Surrogate-model predictions

Task: estimate the surrogate HSE06 result for the first-neighbour pair formed by one Ag atom in place of a host Hf atom and Mg substituting for Hf in baddeleyite-type HfO2 (remark: shallow levels aren't counted).
Answer: transition level above valence band (-3/-4) 2.39 eV

Q: What does ML-estimated HSE06 give for S on C's site next to interstitial Fe in 3C-SiC (remark: shallow levels aren't counted)?
A: The +2/+1 thermodynamic level (from VBM) is 2.13 eV.

Q: What does estimated HSE06 give for a single Co interstitial adjacent to Na occupying one Al site in wurtzite AlN (remark: shallow levels aren't counted)?
A: The thermodynamic charge transition level (0/-1) from the valence band is 2.64 eV.

Task: estimate the ML-estimated HSE06 result for Ag on Si's site next to interstitial F in α-quartz SiO2 [P3221] (remark: shallow levels aren't counted).
Answer: transition level above valence band (-2/-3) 4.43 eV

Q: What does surrogate HSE06 give for calcium replacing an aluminum atom paired with substitutional tantalum on the aluminum sublattice in α-Al2O3 (remark: shallow levels aren't counted)?
A: The ε(+1/0) − E_V is 5.16 eV.